# Approximate values from a learned model (not first-principles results)

Au(111) on ScN(001) (rock salt structure) by ML-r2SCAN+rVV10 with HSE06 band edges → Schottky barrier to the conduction band 0.18 eV
TaIr3 on β-Ga2O3(001) by ML-r2SCAN with HSE06 band edges (remark: this method failed a lab check) → Schottky barrier to the conduction band 0.53 eV
Ge$_{49}$Sb$_{27}$Se$_{24}$ glass by ML-r2SCAN with HSE06's shift (remark: a learned potential made the glass; this method failed a lab check) → estimated Tauc gap 0.32 eV
KCaVO$_{4}$ in Pnma, orthorhombic, neutral O vacancy defect (Va$_\text{O}$), O-rich by ML-r2SCAN → defect formation enthalpy ΔH$_{f}$ 5.62 eV
face-centered cubic Ag(100)/cubic GaSb(111)B Schottky contact, coincidence cell 2 by ML-r2SCAN+rVV10 with HSE06 band edges (remark: this method failed a lab check) → Schottky barrier to the conduction band 0.61 eV
V12Ga2CoRh in P4/mmm by ML-r2SCAN → modulus of elasticity in shear 82 GPa
cubic ScF$_{3}$(110)/monoclinic ZnV$_{2}$O$_{6}$(10$\bar{1}$) heterojunction by ML-r2SCAN+rVV10 with HSE06 band edges → valence band discontinuity ΔE$_{v}$ (positive if higher in the film) -2.83 eV
SrSn$_{2}$O$_{2}$ in I4$_{1}$/amd, tetragonal, neutral Sn vacancy defect (Vac$_\text{Sn}$), Sn-rich by ML-r2SCAN → defect formation enthalpy ΔH$_{f}$ 0.88 eV
Si3N4 in Fd-3m, Cr on Si's site by ML-r2SCAN with HSE06 band edges (remark: further charges may be stable) → trap level E$_{t}$ − E$_{v}$ (0/-) 3.32 eV
film of Mn on a-HfO$_{2}$ by ML-r2SCAN (remark: a learned potential made the glass) → unrelaxed W$_{sep}$ 2.91 J/m^2
Zr5AlSi2N in C2/c by ML-r2SCAN → E$_{form}$ -1.02 eV per atom
GeSi in F$\bar{4}$3m, cubic, As atom occupying a Si lattice site (As$_\text{Si}$), in the growth that favours it most by ML-r2SCAN with HSE06 band edges (remark: further charges may be stable) → formation energy for E$_{F}$ in the middle of the band gap 0.61 eV